Estimates for ideal, clean interfaces

Task: estimate the surrogate r2SCAN+rVV10 result for Pnma SrRuO3(010) on P63/mmc Be(0001).
Answer: work of separation 3.32 J/m²

Task: estimate the surrogate r2SCAN+rVV10 result for a Ti(0001)/Mo2N(100) (anti-anatase type) stack (remark: this method has passed no lab check, and failed one on pairs that react).
Answer: work of separation 4.64 J/m²

Task: estimate the surrogate r2SCAN+rVV10 result for P-3m1 SiTe2(0001)/Fm-3m SrSe(100) (remark: this method failed a lab check: work of separation).
Answer: work of separation 0.33 J/m²

Task: estimate the surrogate r2SCAN+rVV10 result for I4/mmm Gd2BiO2(101)/F-43m AlP(111)A (remark: this method failed a lab check: work of separation).
Answer: work of separation 1.29 J/m²

Q: What does surrogate r2SCAN+rVV10 give for C2/m Hf2Te(100) on P-3m1 Cs2PtC2(11-20) (remark: this method failed a lab check: work of separation)?
A: The work of separation is 1.38 J/m².

Q: What does surrogate r2SCAN+rVV10 give for Pm-3m HoHg(110)/R-3c IrF3(01-12) (remark: this method failed a lab check: work of separation)?
A: The work of separation is 3.69 J/m².

Task: estimate the surrogate r2SCAN+rVV10 result for R-3m NaLuS2(10-14)/Pbam Bi2Al4O9(010).
Answer: work of separation 0.47 J/m²

Task: estimate the surrogate r2SCAN+rVV10 result for P63/mmc Lu(0001)/Pmmn RuB2(100).
Answer: work of separation 4.26 J/m²

Q: What does surrogate r2SCAN+rVV10 give for Pnma TiSi(001)/Fm-3m PbTe(110) (remark: this method failed a lab check: work of separation)?
A: The work of separation is 1.21 J/m².

Q: What does surrogate r2SCAN+rVV10 give for Imm2 Cu2GeTe3(101) on P63/mmc Hf(10-11)?
A: The work of separation is 2.72 J/m².

Task: estimate the surrogate r2SCAN+rVV10 result for I4/mmm NbPd3(001)/Im-3m Fe(110).
Answer: work of separation 5.22 J/m²

Q: What does surrogate r2SCAN+rVV10 give for Im-3m Li(111)/Fm-3m Cu(100)?
A: The work of separation is 2.03 J/m².

Task: estimate the surrogate r2SCAN+rVV10 result for P-3m1 MgCl2(0001)/R-3 YI3(0001).
Answer: work of separation 0.16 J/m²

Q: What does surrogate r2SCAN+rVV10 give for P6/mmm YSi2(10-10)/R-3 Pd20Te7(01-12)?
A: The work of separation is 2.9 J/m².

Task: estimate the surrogate r2SCAN+rVV10 result for Pm-3m TbMg(100)/Pmmn Ag3Sn(001).
Answer: work of separation 2.46 J/m²

Q: What does surrogate r2SCAN+rVV10 give for Pm-3m NbO(100) on Pm-3m TbMg(100)?
A: The work of separation is 2.93 J/m².

Task: estimate the surrogate r2SCAN+rVV10 result for a Tl(0001)/Sc-terminated ScB2(0001) (aluminium diboride type) stack (remark: this method has passed no lab check, and failed one on pairs that react).
Answer: work of separation 1.85 J/m²

Task: estimate the surrogate r2SCAN+rVV10 result for Fm-3m CoSi2(110)/P6/mmm TaB2(10-12).
Answer: work of separation 3.55 J/m²

Q: What does surrogate r2SCAN+rVV10 give for P63/mmc Ti2AlC(0001)/Cmc21 Si2N2O(110) (remark: this method failed a lab check: work of separation)?
A: The work of separation is 3.18 J/m².

Task: estimate the surrogate r2SCAN+rVV10 result for an Os(0001)/KBr(110) (rock salt type) stack (remark: this method failed a lab check: a work of adhesion's change between two substrates).
Answer: work of separation 0.54 J/m²

Task: estimate the surrogate r2SCAN+rVV10 result for Fm-3m Al(111) on P6/mmm ZrB2(0001).
Answer: work of separation 3.63 J/m²

Q: What does surrogate r2SCAN+rVV10 give for Im-3m W(110) on R-3m CuAlO2(01-12) (remark: this method failed a lab check: work of separation)?
A: The work of separation is 2.14 J/m².

Q: What does surrogate r2SCAN+rVV10 give for Fm-3m YH2(110) on F-43m CdSe(100) (remark: this method failed a lab check: work of separation)?
A: The work of separation is 1.36 J/m².

Task: estimate the surrogate r2SCAN+rVV10 result for Pt(001) on MoSi2(001) (molybdenum disilicide structure) (remark: this method has passed no lab check, and failed one on pairs that react).
Answer: work of separation 5.25 J/m²

Q: What does surrogate r2SCAN+rVV10 give for Fm-3m Au(100)/I-42m Cu2CdSnTe4(001) (remark: this method failed a lab check: work of separation)?
A: The work of separation is 1.11 J/m².

Task: estimate the surrogate r2SCAN+rVV10 result for P4/mmm CoPt(101)/Im-3m V(110).
Answer: work of separation 5.33 J/m²

Task: estimate the surrogate r2SCAN+rVV10 result for P6/mmm YGa2(11-20)/Cmcm TiSi2(010).
Answer: work of separation 2.81 J/m²

Task: estimate the surrogate r2SCAN+rVV10 result for P6/mmm AlB2(0001)/R-3m NaInS2(10-14) (remark: this method failed a lab check: work of separation).
Answer: work of separation 0.72 J/m²

Q: What does surrogate r2SCAN+rVV10 give for P-421c Pd4Se(001)/Fd-3m PrPt2(100)?
A: The work of separation is 3.95 J/m².

Task: estimate the surrogate r2SCAN+rVV10 result for I41md NbAs(001)/P63/m Nb3S4(11-20).
Answer: work of separation 2.8 J/m²

Task: estimate the surrogate r2SCAN+rVV10 result for Fm-3m PbSe(100)/F-43m ScPtSb(110).
Answer: work of separation 1.15 J/m²

Q: What does surrogate r2SCAN+rVV10 give for NiAl(110) on Ta2Si(112) (CuAl2 structure) (remark: this method has passed no lab check, and failed one on pairs that react)?
A: The work of separation is 3.28 J/m².